Estimated by a model fitted to DFT

Q: What does ML-predicted hybrid DFT (HSE06) give for the complex formed by Si replacing Zr and La replacing Hf (SiZr–LaHf) in ordered Hf₀.₅Zr₀.₅O₂ in Pc (ordered alloy)?
A: The E_bind for (La_Hf–Si_Zr)⁰ formed from La_Hf⁻ + Si_Zr⁺ (positive = bound) is 0.71 eV.

Task: estimate the ML-hybrid DFT (HSE06) result for C on N's site next to Mg on B's site in h-BN in P63/mmc.
Answer: E_bind for neutral pair from neutral constituents (positive = bound) 1.25 eV

Task: estimate the ML-hybrid DFT (HSE06) result for the complex formed by Zn replacing Al and As replacing N (ZnAl–AsN) in w-aluminum nitride.
Answer: E_bind for p-type limit, EF = Ev (positive = bound) 2.72 eV

Q: What does surrogate hybrid DFT (HSE06) give for C on O's site next to Cd on In's site in bixbyite In2O3 in Ia-3?
A: The E_bind for (C_O–Cd_In)³⁺ formed from C_O⁴⁺ + Cd_In⁻ (positive = bound) is 2.31 eV.